Estimates for ideal, clean interfaces

Formula	Method	Remark	Result
P42/mnm MoO2(001) on P4/nmm Ta2Se(001)	estimated r2SCAN+rVV10	-	work of separation per unit area 1.08 J m⁻²
P4/mbm Mo3B2(100) on Pm-3m NdZn(111)	estimated r2SCAN+rVV10	-	work of separation per unit area 3.56 J m⁻²
Fm-3m LaH2(111) on Pm-3m SrTl(111)	estimated r2SCAN+rVV10	-	work of separation per unit area 1.14 J m⁻²
I4/mmm In(101) on top of Cmcm YGe3(001)	estimated r2SCAN+rVV10	-	work of separation per unit area 1.25 J m⁻²
I4/mcm CuAl2(110) on R-3m Sb(0001)	estimated r2SCAN+rVV10	-	work of separation per unit area 0.85 J m⁻²
Pm-3m PrMg(111) on top of P-3m1 MgI2(0001)	estimated r2SCAN+rVV10	this method failed a lab check: work of separation	work of separation per unit area 0.39 J m⁻²
Im-3m Cr(111) on P63/mmc WS2(0001)	estimated r2SCAN+rVV10	this method failed a lab check: work of separation	work of separation per unit area 1.12 J m⁻²
Cmcm CaTi2O4(001) on P4/nmm Ta2Se(001)	estimated r2SCAN+rVV10	-	work of separation per unit area 0.99 J m⁻²
Fm-3m K2PtCl6(100) on top of P42/nmc HgI2(001)	estimated r2SCAN+rVV10	-	work of separation per unit area 0.13 J m⁻²
P4/mmm FePt(001) on Pnnm FeAs2(101)	estimated r2SCAN+rVV10	this method failed a lab check: work of separation	work of separation per unit area 3.29 J m⁻²
P63/mmc V2AlC(0001) on top of Cmc21 K2Se3(100)	estimated r2SCAN+rVV10	this method failed a lab check: work of separation	work of separation per unit area 3.22 J m⁻²
P2/c YTaO4(001) on top of Pnma NaMgF3(001)	estimated r2SCAN+rVV10	-	work of separation per unit area 1.31 J m⁻²
I4/mmm In(110) on top of I4/m Nb21S8(100)	estimated r2SCAN+rVV10	-	work of separation per unit area 2.22 J m⁻²
Sr(111)/Si-ended Ti3SiC2(0001) (312 MAX type) stack	estimated r2SCAN+rVV10	this method has passed no lab check, and failed one on pairs that react	interface separation energy 2.26 J m⁻²
P63/mmc Hf(10-10) on top of Fm-3m ZrC(100)	estimated r2SCAN+rVV10	-	work of separation per unit area 3.58 J m⁻²
Fm-3m Pb(111) on top of P213 CoSi(110)	estimated r2SCAN+rVV10	-	work of separation per unit area 1.59 J m⁻²
F-43m CuCl(100) on top of F-43m ZnS(100)	estimated r2SCAN+rVV10	-	work of separation per unit area 1.7 J m⁻²
Pm-3m TbZn(110) on Fm-3m RbBr(100)	estimated r2SCAN+rVV10	this method failed a lab check: work of separation	work of separation per unit area 0.52 J m⁻²
I41md TaP(001) on top of R-3m Ba2PCl(10-14)	estimated r2SCAN+rVV10	this method failed a lab check: work of separation	work of separation per unit area 1.78 J m⁻²
I4/mcm W2B(101) on top of P21/c LaTaO4(001)	estimated r2SCAN+rVV10	this method failed a lab check: work of separation	work of separation per unit area 2.09 J m⁻²
P4/mmm K2PtCl4(111) on top of P-3m1 Nd2O2Se(01-11)	estimated r2SCAN+rVV10	-	work of separation per unit area 0.66 J m⁻²
Pm-3m Rb3AuO(100) on top of P-31m SrSb2O6(10-12)	estimated r2SCAN+rVV10	-	work of separation per unit area 1.19 J m⁻²
I-4 ZnIn2Te4(100) on top of I-42d AgInS2(101)	estimated r2SCAN+rVV10	-	work of separation per unit area 0.55 J m⁻²
P63/mmc LiNbO2(0001) on top of R-3m BaTiF6(01-12)	estimated r2SCAN+rVV10	-	work of separation per unit area 0.71 J m⁻²
Imma SiB3(100) on top of Pm-3m KZnF3(100)	estimated r2SCAN+rVV10	-	work of separation per unit area 1.97 J m⁻²
P63/mmc Hf2S(10-12) on top of P63/mmc CuS(0001)	estimated r2SCAN+rVV10	-	work of separation per unit area 3.58 J m⁻²
P-3m1 SiTe2(10-10) on top of Pm-3m TbMg(110)	estimated r2SCAN+rVV10	-	work of separation per unit area 1.95 J m⁻²
Pm-3m LaMg(111) on top of Pn-3m SiC2N4(111)	estimated r2SCAN+rVV10	this method failed a lab check: work of separation	work of separation per unit area 1.79 J m⁻²
I4/mmm Y2BiO2(101) on top of Fm-3m Pd(110)	estimated r2SCAN+rVV10	-	work of separation per unit area 2.41 J m⁻²
Cmcm TiSi2(021) on top of Pnma MoGe2(001)	estimated r2SCAN+rVV10	-	work of separation per unit area 3.05 J m⁻²
I41/amd Sn(110) on top of Pmmn TaNi3(001)	estimated r2SCAN+rVV10	-	work of separation per unit area 2.97 J m⁻²
Zn(0001)/MoO2(100) (tugarinovite type) stack	estimated r2SCAN+rVV10	this method has passed no lab check, and failed one on pairs that react	interface separation energy 0.76 J m⁻²